Machine-learning estimates for possibly hypothetical materials (not simulated directly):

non-crystalline silicon tantalum oxynitride (Ta/(Si+Ta) = 0.16, N/(N+O) = 0.05) | ML-HSE (remark: a learned potential made the glass) | predicted bandgap with tail states: 4.38 eV
non-crystalline Ge₀.₁₃Si₀.₅₅Te₀.₂₈Se₀.₀₄ | ML-r2SCAN+D3 (remark: a learned potential made the glass) | predicted electronic gap not counting tail states: 1.34 eV
non-crystalline Si₀.₆₈La₀.₃₂O₁.₈₄ | ML-HSE (remark: a learned potential made the glass) | predicted bandgap with tail states: 5.81 eV
amorphous S92Y8 oxide | ML-HSE (remark: a learned potential made the glass) | predicted bandgap with tail states: 5.44 eV
amorphous Al59Y41 oxide | ML-r²SCAN (remark: a learned potential made the glass) | predicted bandgap with tail states: 4.21 eV
non-crystalline Mg₀.₇₂Si₀.₂₂Y₀.₀₆O₁.₂₅ | ML-HSE (remark: a learned potential made the glass) | predicted bandgap with tail states: 4.93 eV
non-crystalline silicon tantalum oxynitride (Ta/(Si+Ta) = 0.23, N/(N+O) = 0.24) | ML-HSE (remark: a learned potential made the glass) | predicted bandgap with tail states: 3.47 eV
glassy 55.7SiO2·30.7MgO·7.4Al2O3·6.2La2O3 | ML-r²SCAN (remark: a learned potential made the glass) | predicted bandgap with tail states: 4.34 eV
non-crystalline Ga₀.₁₅Si₀.₁₈Sb₀.₀₉Se₀.₅₈ | ML-r2SCAN+D3 (remark: a learned potential made the glass) | predicted electronic gap not counting tail states: 1.89 eV
non-crystalline Si₀.₄₆Al₀.₃Mg₀.₂₄O₁.₆₁ | ML-HSE (remark: a learned potential made the glass) | predicted bandgap with tail states: 5.45 eV
non-crystalline La₀.₅₁Al₀.₂₄Si₀.₁₃Ta₀.₁₂O₁.₆₈₅ | ML-HSE (remark: a learned potential made the glass) | predicted bandgap with tail states: 5.37 eV
non-crystalline As₀.₁₆Sb₀.₁₁Se₀.₁₅S₀.₅₈ | ML-r2SCAN+D3 (remark: a learned potential made the glass) | predicted electronic gap not counting tail states: 1.66 eV